Rough figures, taken from calculations and perturbed at random

With approximate HSE06, we obtain for the complex formed by substitutional C on the O site and substitutional La on the Hf site (C_O–La_Hf) in monoclinic HfO2 a transition level below conduction band (+2/0) of 2.91 eV.